Approximate values from a learned model for possibly hypothetical materials:

We ran ML-r2SCAN and HSE06 on monoclinic LaY3O6 in C2 and found that its stiffness coefficient c66 is 58.9 GPa.